# Estimates from a network trained on simulations for possibly hypothetical materials

Task: estimate the ML-r²SCAN result for monoclinic Au2Ga2Ir2NiRh in Cm, No. 8.
Answer: ρλ product along the least favorable axis 22.9 ×10⁻¹⁶ Ω m²

Q: What does ML-r²SCAN give for tetragonal CaGeMg2 in P4/nmm, No. 129?
A: The ρλ product along the least favorable axis is 259 ×10⁻¹⁶ Ω m².

Q: What does ML-r²SCAN give for hexagonal CScTeY in P-6m2, No. 187?
A: The ρλ product along the least favorable axis is 167 ×10⁻¹⁶ Ω m².

Q: What does ML-r²SCAN give for tetragonal Cu2Sn2Th in P4/nmm, No. 129?
A: The ρλ product along the least favorable axis is 58 ×10⁻¹⁶ Ω m².

Q: What does ML-r²SCAN give for trigonal BaCuPt6 in P-3, No. 147?
A: The ρλ product along the least favorable axis is 45.8 ×10⁻¹⁶ Ω m².

Task: estimate the ML-r²SCAN result for orthorhombic V6Zn in Cmcm, No. 63.
Answer: ρλ product along the least favorable axis 22.7 ×10⁻¹⁶ Ω m²

Q: What does ML-r²SCAN give for Nb2VSn in R3m?
A: The ρλ product along the least favorable axis is 20.6 ×10⁻¹⁶ Ω m².

Q: What does ML-r2SCAN+rVV10 give for V2SeTe3 in P63mc?
A: The ρλ product along the least favorable axis is 227 ×10⁻¹⁶ Ω m².

Q: What does ML-r²SCAN give for monoclinic Co4Sc8TiZr2 in P2/m, No. 10?
A: The ρλ product along the least favorable axis is 45.7 ×10⁻¹⁶ Ω m².

Task: estimate the ML-r2SCAN+rVV10 result for tetragonal Ba3Bi4In2Ti in I-42m, No. 121.
Answer: ρλ product along the least favorable axis 257 ×10⁻¹⁶ Ω m²

Q: What does ML-r²SCAN give for rhombohedral Fe3Mg2Mn in R-3m, No. 166?
A: The ρλ product along the least favorable axis is 18.8 ×10⁻¹⁶ Ω m².

Q: What does ML-r²SCAN give for orthorhombic LaRh5Ti2 in Pbam, No. 55?
A: The ρλ product along the least favorable axis is 25.5 ×10⁻¹⁶ Ω m².